# Neural-network predictions for possibly hypothetical materials (not first-principles results)

ML-r2SCAN+rVV10 predicts that Na(110) on B-ended AlB2(0001) (aluminium diboride structure) (remark: this method failed a lab check) has a work of separation of 1.87 J/m².

ML-HSE06 predicts that non-crystalline Te0.96Mg0.04O1.33N0.42 (remark: a learned potential made the glass) has a predicted gap with tail states of 2.73 eV.

ML-r²SCAN predicts that BeAlBON2 [R3m] has a predicted band gap of 5.63 eV.

ML-HSE06 gives Li3BS3(001) surface [P21/c] (from the bulk band edges) an ionization energy of 6.23 eV.